According to ML-r2SCAN, TiSb(0001) [P63/mmc] has a work function of 4.31 eV.
At the ML model of the study of a defect (r2SCAN, against HSE06's band edges) level, interstitial H in Bi2Mo3O12 [P21/c] (remark: further charges may be stable) shows a defect's formation energy in mid-gap, under the growth that favours it of -0.13 eV.
At the ML-HSE06 on a learned potential's paths level, V migration by the vacancy mechanism in Na5Hf2Zr3Ta2V3O25 [C2/m] (charge: 1, path: the easiest) shows a migration barrier of 2.36 eV.
According to ML-r2SCAN+rVV10, 1L MoSSe (Se side down) supported on NiTe2 has a unrelaxed work of separation of 0.30 J/m².